Surrogate-model predictions

crystal, case, functional, complex binding energy for total charge +8 [eV]
ferroelectric orthorhombic HfO2, S_O-Cu_i complex, surrogate HSE06, -1.92